Surrogate-model predictions

estimated r2SCAN+rVV10 run on hexagonal WC(10-10) deposited on cubic LuS(100) finished: ideal work of separation (W_sep) = 3.18 J m-2